Compound	Symmetry	Theory	Result
C$_{6}$H$_{10}$Cd$_{2}$O$_{12}$S$_{2}$	P2$_{1}$/m	ML-r2SCAN+rVV10	hole mass 5.6 m_e
ZnMgSeS	Pna2$_{1}$	ML-r2SCAN meta-GGA	hole mass 1.16 m_e
C$_{14}$H$_{13}$IO$_{3}$	P$\bar{6}$m2	ML-r2SCAN+rVV10	hole mass 6.6 m_e
C13H9FO	P-1	ML-r2SCAN+rVV10	hole mass 7.5 m_e
LiRbNH	P3m1	ML-r2SCAN+rVV10	hole mass 2.64 m_e
ScBi$_{3}$S$_{6}$	R$\bar{3}$	ML-r2SCAN+rVV10, without spin-orbit coupling, averaged at 300 K, over all directions	mean hole mass 1.33 mₑ
Ti$_{3}$SnO$_{8}$	Fdd2	ML-r2SCAN meta-GGA	hole mass 2.77 m_e
Be$_{2}$Si$_{2}$As$_{3}$P	C2	ML-r2SCAN+rVV10	hole mass 0.37 m_e